Surrogate-model predictions

Calculations on a film of orthorhombic Cs2P3(111) on tetragonal AgInS2(101) with surrogate r2SCAN+rVV10 yield a work of separation W_sep of 0.5 J/m^2.
Calculations on P63/mmc Tc(0001) on Pm-3n V3Ge(110) with surrogate r2SCAN+rVV10 yield a work of separation W_sep of 5.4 J/m^2.
Calculations on a film of tetragonal Gd2BiO2(001) on cubic Pb(100) with surrogate r2SCAN+rVV10 yield a work of separation W_sep of 1.5 J/m^2.
Calculations on a film of tetragonal TmOI(001) on orthorhombic Gd3NbO7(010) with surrogate r2SCAN+rVV10 yield a work of separation W_sep of 0.4 J/m^2.
Calculations on a film of cubic TaN(100) on SiO2(100) (P41212) with surrogate r2SCAN+rVV10 (remark: this method failed a lab check: work of separation) yield a work of separation W_sep of 2.4 J/m^2.
With surrogate r2SCAN+rVV10, we obtain for Pnma Pd3B(110) on Pm-3m ZrRu(110) a work of separation W_sep of 4.1 J/m^2.
With surrogate r2SCAN+rVV10, we obtain for Ce(001) in contact with InTaO4(−111) (wolframite type) (remark: this method failed a lab check: a work of adhesion's change between two substrates) a work of separation W_sep of 2.9 J/m^2.
Calculations on a film of orthorhombic Cu3Al(100) on tetragonal SrZnF4(101) with surrogate r2SCAN+rVV10 (remark: this method failed a lab check: work of separation) yield a work of separation W_sep of 1.3 J/m^2.
Calculations on a film of orthorhombic Co2Si(001) on hexagonal Co(10-11) with surrogate r2SCAN+rVV10 yield a work of separation W_sep of 4.3 J/m^2.
Calculations on a film of monoclinic InTaO4(010) on orthorhombic ZrO2(100) with surrogate r2SCAN+rVV10 yield a work of separation W_sep of 2.7 J/m^2.
Calculations on P4/mmm MnIr(112) on P63mc AlN(11-20) with surrogate r2SCAN+rVV10 (remark: this method failed a lab check: work of separation) yield a work of separation W_sep of 2.3 J/m^2.
With surrogate r2SCAN+rVV10, we obtain for a film of tetragonal Hf2Ge(211) on cubic HoMg(100) a work of separation W_sep of 2.6 J/m^2.